Estimated by a model fitted to DFT

Task: estimate the ML-HSE06 result for I on As's site next to a vacancy of Al in zinc-blende AlAs (F-43m).
Answer: binding energy (positive if they attract) (between neutral defects) 4.34 eV

Q: What does estimated HSE06 give for the Cr_i-C_O complex in corundum (Al2O3)?
A: The binding energy (positive if they attract) (Fermi level at the valence band's top) is -4.35 eV.

Task: estimate the surrogate HSE06 result for the Cr_i-Be_C complex in cubic diamond (C).
Answer: binding energy (positive if they attract) (Be_C(-1) + Cr_i(+2) → Be_C–Cr_i(+1)) 5.05 eV

Task: estimate the ML-HSE06 result for the Mg_Hf-B_Hf complex in HfZrO4 (Pc) (an ordered alloy).
Answer: binding energy (positive if they attract) (between neutral defects) 1.63 eV

Q: What does ML-predicted HSE06 give for the Mn_i-Ga_O complex in beta-Ga2O3?
A: The binding energy (positive if they attract) (Fermi level at the host's own trapped hole's level) is -3.08 eV.

Task: estimate the ML-predicted HSE06 result for the K_i-S_P complex in InP.
Answer: binding energy (positive if they attract) (between neutral defects) -0.35 eV

Task: estimate the ML-estimated HSE06 result for the Sc_In-Ga_In complex in cubic In2O3.
Answer: binding energy (positive if they attract) (Fermi level at the host's own trapped hole's level) 0.05 eV

Q: What does ML-HSE06 give for Be on Cu's site next to a vacancy of O in Cu2O (Pn-3m)?
A: The binding energy (positive if they attract) (Be_Cu(-1) + v_O(0) → Be_Cu–v_O(-1)) is 0.2 eV.

Q: What does ML-HSE06 give for the N_i-F_i complex in monoclinic HfO2 (P21/c)?
A: The binding energy (positive if they attract) (F_i(-1) + N_i(+2) → F_i–N_i(+1)) is 1.26 eV.

Q: What does ML-HSE06 give for K on La's site next to a vacancy of La in rhombohedral LaAlO3 (R-3c)?
A: The binding energy (positive if they attract) (K_La(-1) + v_La(0) → K_La–v_La(-1)) is 1.07 eV.

Q: What does surrogate HSE06 give for Ca on Ti's site next to Hf on Ti's site in anatase TiO2 (I41/amd)?
A: The binding energy (positive if they attract) (Ca_Ti(0) + Hf_Ti(0) → Ca_Ti–Hf_Ti(0)) is 0.01 eV.

Task: estimate the ML-estimated HSE06 result for interstitial N next to interstitial Ni in diamond cubic Si (Fd-3m).
Answer: binding energy (positive if they attract) (N_i(-1) + Ni_i(0) → N_i–Ni_i(-1)) 0.86 eV